| compound | functional | remark | Young's modulus [GPa] |
|---|---|---|---|
| amorphous Bi₃₆.₇Sr₇.₅O₄₂.₄N₁₃.₄ | ML-r2SCAN+rVV10 | a learned potential made the glass | 40.1 |